crystalline HfMo on amorphous HfSiO4 with 7 O/nm² between them by ML-r²SCAN (remark: a learned potential made the glass; this method failed a lab check) -> effective work function (EWF) 4.07 eV
Cu3Ru/ZrO2 by ML-r²SCAN (remark: a learned potential made the glass; this method failed a lab check) -> effective work function (EWF) 4.12 eV
HfCr/Al2O3 by ML-r²SCAN (remark: a learned potential made the glass; this method failed a lab check) -> effective work function (EWF) 3.59 eV
crystalline PdTi/Al2O3, with 2 O/nm² at the interface by ML-r²SCAN (remark: a learned potential made the glass; this method failed a lab check) -> effective work function (EWF) 4.08 eV